Sr6Ge2NF (space group C222_1, No. 20) | ML-r²SCAN+rVV10 | predicted dE_g/d ln V 0.9 eV
SnF4 (space group P21/c), at 300 K | ML-r²SCAN+U+rVV10 | lattice thermal conductivity 3.0 W/(m K)
Ba12Hf6Zr5TiO36 (space group P-3m1, No. 164) | ML-r2SCAN meta-GGA | speed of sound (transverse waves) 3.7 km/s
Ni2SiGa (space group I4/mmm) | ML-r2SCAN meta-GGA | lightness (L*) 79
C16H38I2N4O2 (space group P-1, No. 2) | ML-r²SCAN+rVV10 shifted to the HSE06 gap | absorption coefficient at 589 nm from direct transitions 0 per μm
V6CuPd5 (space group C2/m, No. 12) | ML-r2SCAN meta-GGA | spin polarisation at the Fermi level 3 %
MgIn2Te2S2 (space group C2, No. 5) | ML-r²SCAN+rVV10 | density of states effective mass for electrons 0.23 m_e
Tl2MgHfO4 (space group P2/m) | ML-r²SCAN+rVV10 shifted to the HSE06 gap | long-wavelength birefringence 0.24